Compound; Symmetry; System; Method; Remark; (0/+) CTL above the VBM [eV]
Li₅InS₄; Pmmn, No. 59; Sᵢ; ML-HSE06 hybrid DFT; further charges may be stable; 0.64
GdV(PO₄)₂; C2, No. 5; Zr_P; ML-r2SCAN with HSE06 band edges; further charges may be stable; 0.87
Sc₂Se₃; Fddd, No. 70; F_Se; ML-DD-RSH-CAM; further charges may be stable; 1.68
ordered Mg₀.₄Cd₀.₆Se; I4̄m2, No. 119; Tb_Cd; ML-HSE06 hybrid DFT; "further charges may be stable; 4f levels left out"; 2.24
MgSeO₃; Pnma, No. 62; In_Mg; ML-r2SCAN with HSE06 band edges; further charges may be stable; 3.49
Mg₂Al₃CrGa₂S₁₁; C2, No. 5; Mgᵢ; ML-HSE06 hybrid DFT; further charges may be stable; 2.57
Ag₂SO₃; P2₁/c, No. 14; Nb_Ag; ML-HSE06 hybrid DFT; further charges may be stable; 1.73
LiGa2NTe2; I-4m2; Te on N's site; ML-HSE06 hybrid DFT; further charges may be stable; 1.24
Sr₃Ti₂O₇; I4/mmm, No. 139; Nb_Ti; ML-r2SCAN with HSE06 band edges; further charges may be stable; 3.47
CdGa2SnP4; I-4; interstitial P; ML-r2SCAN+rVV10 with HSE06 band edges; further charges may be stable; 0.86
ordered ZnTe₀.₂₅Se₀.₇₅; P4̄3m, No. 215; Al_Zn; ML-r2SCAN+rVV10 with HSE06 band edges; further charges may be stable; 2.10
RaB4O7; Pmn21; Si on B's site; ML-r2SCAN with HSE06 band edges; further charges may be stable; 6.57
CaSiO₃; C2/c, No. 15; Vac_Si; ML-HSE06 hybrid DFT; further charges may be stable; 1.49
PtSiS; Pca2₁, No. 29; Br_S; ML-r2SCAN with HSE06 band edges; further charges may be stable; 1.76
ordered Ge₀.₅Si₀.₅O₂; P3₁21, No. 152; F_O; ML-r2SCAN with HSE06 band edges; further charges may be stable; 4.32
ordered Hf₀.₇₅Zr₀.₂₅S₂; R3̄m, No. 166; F_S; ML-r2SCAN+rVV10 with HSE06 band edges; further charges may be stable; 1.65
GeSiB₅; C2/m, No. 12; Be_B; ML-r2SCAN with HSE06 band edges; further charges may be stable; 0.19
Ga₂Pb(BO₃)₂F₂; I4₁/amd, No. 141; Cl_O; ML-HSE06 hybrid DFT; further charges may be stable; 4.24
K₃Sb; P6₃/mmc, No. 194; Vac_Sb; ML-HSE06 hybrid DFT; further charges may be stable; 0.99
ordered Mg₀.₂₅Hg₀.₇₅As₄; P2₁, No. 4; Si_As; ML-DD-RSH-CAM; further charges may be stable; 0.10
CaGa2As2; R-3m; Ge on As's site; ML-DD-RSH-CAM; further charges may be stable; 0.01
CaV2O6; C2/m; F on O's site; ML-HSE06 hybrid DFT; further charges may be stable; 2.31
YSeF; P2₁/m, No. 11; F_Se; ML-r2SCAN with HSE06 band edges; further charges may be stable; 2.92
Cu₂Al₂TeSe₃; C2, No. 5; Ni_Al; ML-DD-RSH-CAM; further charges may be stable; 0.01
Tm₃Cu₃Bi₄; P1̄, No. 2; Sn_Bi; ML-r2SCAN with HSE06 band edges; "further charges may be stable; 4f levels left out"; 0.03
Ge₃As₂Te₆; Cm, No. 8; Teᵢ; ML-HSE06 hybrid DFT; further charges may be stable; 0.23
GeSb₄Se₄; P3m1, No. 156; Vac_Se; ML-r2SCAN+rVV10 with HSE06 band edges; further charges may be stable; 0.22
SrSiN2; Pna21; Si on N's site; ML-r2SCAN with HSE06 band edges; further charges may be stable; 1.23
TiNBr; Pmmn; O on N's site; ML-r2SCAN+rVV10 with HSE06 band edges; further charges may be stable; 1.16
ZnV₂O₆; C2/m, No. 12; Hᵢ; ML-r2SCAN with HSE06 band edges; further charges may be stable; 2.43
ScAl₃B₂N₆; I4̄m2, No. 119; Vac_N; ML-DD-RSH-CAM; further charges may be stable; 4.03